According to ML-r2SCAN, TiGa₃ deposited on GaAs (110) has an interface energy per unit area of 1.1 J/m2.
According to ML-r2SCAN, W deposited on 4H-SiC (0001) has an interface energy per unit area of 2.5 J/m2.